Formula	Symmetry	Case	Method	Remark	Result
fcc Pd(100)/rock-salt LiF(100)	-	-	ML-r²SCAN+rVV10 with HSE06 band edges	this method failed a lab check	Schottky barrier to the conduction band 5.6 eV
YLi₂KGe₆O₁₅	No. 74	Li vacancy defect	ML-HSE06 hybrid DFT	further charges may be stable	transition level ε(0/−) measured from the VBM 0.9 eV
glassy Te-Sb-As (41 at.% Sb and 15 at.% As, balance Te)	-	-	ML-r²SCAN+rVV10	a learned potential made the glass	ΔE_f 0.1 eV per atom
BeMg₂O₃	No. 31	-	ML-r2SCAN meta-GGA	-	incompressibility 147 GPa
GaCo₄Hf(310) surface	No. 12	-	ML-r2SCAN meta-GGA	-	S adsorption energy (r2SCAN) -2.8 eV
WIr₃ contact to O-terminated diamond(001)	-	-	ML-r2SCAN meta-GGA	-	areal energy density of the interface 0.4 J/m²
LuNbO4	P4/mmm	-	ML-DD-r²SCANH with spin-orbit coupling	-	estimated band gap 3.8 eV
IrFeCaGe₂	No. 119	Fe_Ir–Ir_Fe double antisite, charge: 0	ML-r2SCAN meta-GGA	-	total energy change on exchanging the positions of two nearby atoms 0.3 eV
TiAl(101) on PbO(001) (litharge structure)	-	-	ML-r²SCAN+rVV10 with HSE06 band edges	-	Schottky barrier to the conduction band 0.6 eV
BiRh₆Mg₅	No. 65	-	ML-r2SCAN meta-GGA	-	estimated band gap 0.0 eV
Ti₃Al/HfSiO₄ interface	-	-	ML-r2SCAN meta-GGA	a learned potential made the glass; this method failed a lab check	WF_eff 3.9 eV
ThCsKF₆	No. 1	-	ML-r2SCAN meta-GGA	-	estimated band gap 7.3 eV
Cmcm TiSi2(010) on R-3m MgB9N(0001)	-	-	ML-r²SCAN+rVV10	this method failed a lab check	work per unit area to separate the interface into two free surfaces 3.2 J/m²
Hf2V2C3	C2/m	(201) surface	ML-DFT (PBEsol)	-	surface energy γ 2.7 J/m²
Li2SrO2	P-3m1	-	ML-r²SCAN+rVV10	-	G 59 GPa
hexagonal Ti(101̄1)/ferroelectric orthorhombic ZrO₂(110), fit 2	-	-	ML-r²SCAN+rVV10 with HSE06 band edges	this method failed a lab check	Schottky barrier to the conduction band 1.0 eV